Estimated by a model fitted to DFT

Compound; Method; Remark; Work of separation [J/m^2]
YB2(10-11)/RbCl(100) interface; ML-r2SCAN+rVV10; this method failed a lab check: work of separation; 0.43
P4/mbm Ta3B2(110) on P-3m1 TiTe2(0001); ML-r2SCAN+rVV10; -; 1.83
Au2O3(110)/NaInS2(10-14) interface; ML-r2SCAN+rVV10; -; 1.99
Ti3B4(001)/SrSi6N8(110) interface; ML-r2SCAN+rVV10; this method failed a lab check: work of separation; 3.36
LaPb3(110)/Zr(10-10) interface; ML-r2SCAN+rVV10; -; 2.32
CaH2(100)/CaO(100) interface; ML-r2SCAN+rVV10; -; 1
In(101)/NdS2(100) interface; ML-r2SCAN+rVV10; this method failed a lab check: work of separation; 0.67
YbIn(100)/ZrSi2(001) interface; ML-r2SCAN+rVV10; -; 2.05
CoGa3(001)/ScRh3(100) interface; ML-r2SCAN+rVV10; -; 4.87
YbHg(110)/Pd2Ge(10-10) interface; ML-r2SCAN+rVV10; -; 2.73
cubic ZrO2(111)/Cs2O(0001) interface; ML-r2SCAN+rVV10; -; 0.41
P63/mmc Dy(0001) on C2/c Ta2O5(100); ML-r2SCAN+rVV10; this method failed a lab check: work of separation; 2.61
AuZn(110)/NbAs(101) interface; ML-r2SCAN+rVV10; -; 2.18
PtCoO2(0001)/Ir(110) interface; ML-r2SCAN+rVV10; -; 5.7
TaB2(0001)/InSb(111)A interface; ML-r2SCAN+rVV10; this method failed a lab check: work of separation; 2.9
Pnnm PtGe2(101) on Fd-3m LiGa(110); ML-r2SCAN+rVV10; -; 1.79
P6/mmm ZrB2(11-20) on P4/mmm FePt(100); ML-r2SCAN+rVV10; -; 4.68
Pnma GeS(001) on P-1 HfZrO4(001) [baddeleyite (001)]; ML-r2SCAN+rVV10; -; 0.6
Cmcm ZrTe5(010) on P-3m1 Sm2O2S(0001); ML-r2SCAN+rVV10; this method failed a lab check: work of separation; 0.29
HoTl(100)/tetragonal HfO2(001) interface; ML-r2SCAN+rVV10; this method failed a lab check: work of separation; 2.62
I4/m Ba2CaWO6(001) on R-3m CuRhO2(01-12); ML-r2SCAN+rVV10; -; 1.88
Mo2GaC(10-12)/CaCrO4(100) interface; ML-r2SCAN+rVV10; this method failed a lab check: work of separation; 1.45
NaInSe2(01-12)/Ag2O3(110) interface; ML-r2SCAN+rVV10; -; 2.5
Pm-3m YMg(100) on Fm-3m VN(100); ML-r2SCAN+rVV10; -; 2.23
PtSn(10-10)/CdCl2(0001) interface; ML-r2SCAN+rVV10; this method failed a lab check: work of separation; 0.27
YNbO4(22-1)/Sm2O2S(0001) interface; ML-r2SCAN+rVV10; -; 1.65
NbC(100)/Ti9Se2(010) interface; ML-r2SCAN+rVV10; -; 2.33
BeS(111)B/Hf2N2S(0001) interface; ML-r2SCAN+rVV10; -; 1.34
V3B2(110)/BaZnOS(010) interface; ML-r2SCAN+rVV10; this method failed a lab check: work of separation; 1.8
Ti5Si3(10-10)/MgWO4(110) interface; ML-r2SCAN+rVV10; this method failed a lab check: work of separation; 2.84
HfTe2(0001)/LuPO4(100) interface; ML-r2SCAN+rVV10; this method failed a lab check: work of separation; 0.3
NdOBr(001)/KCl(100) interface; ML-r2SCAN+rVV10; -; 0.16